Machine-learning estimates, not calculations

Q: What does ML-predicted r²SCAN+rVV10 give for cubic Fe(110)/rhombohedral KErTe₂(10-14) (remark: this method failed a lab check: work of separation)?
A: The W_sep is 1.5 J/m2.

Q: What does ML-predicted r²SCAN+rVV10 give for C11b TaNi₂(001)/cubic YZn(110)?
A: The W_sep is 3.7 J/m2.

Task: estimate the ML-predicted r²SCAN+rVV10 result for rhombohedral RbHoO₂(10-11)/cubic Rb₂O(111).
Answer: W_sep 0.5 J/m2

Q: What does ML-predicted r²SCAN+rVV10 give for CsCl-type YAg(110)/rhombohedral Sb₂Te₃(0001) (remark: this method failed a lab check: work of separation)?
A: The W_sep is 1.5 J/m2.

Task: estimate the ML-predicted r²SCAN+rVV10 result for cubic V₃Si(100)/α-W(110).
Answer: W_sep 5.2 J/m2

Task: estimate the ML-predicted r²SCAN+rVV10 result for hexagonal Ti(10-11)/cubic CaF₂(110) (remark: this method failed a lab check: work of separation).
Answer: W_sep 1 J/m2

Q: What does ML-predicted r²SCAN+rVV10 give for cubic TaN(100)/cubic NbO(100)?
A: The W_sep is 4.1 J/m2.

Q: What does ML-predicted r²SCAN+rVV10 give for tetragonal Mn₂Au(001)/tetragonal Ta₅Ge₃(110)?
A: The W_sep is 3.7 J/m2.

Q: What does ML-predicted r²SCAN+rVV10 give for Pnnm Zr2Se(110) on Pm-3m LaZn(110)?
A: The W_sep is 2 J/m2.

Task: estimate the ML-predicted r²SCAN+rVV10 result for cubic Co₂MnSi(110)/cubic BaZrO₃(100) (remark: this method failed a lab check: work of separation).
Answer: W_sep 1.1 J/m2

Task: estimate the ML-predicted r²SCAN+rVV10 result for D019 Ti₃Al(10-10)/hcp Er(0001).
Answer: W_sep 3 J/m2

Task: estimate the ML-predicted r²SCAN+rVV10 result for cubic HfRu(100)/tetragonal CoSn₂(101).
Answer: W_sep 3.5 J/m2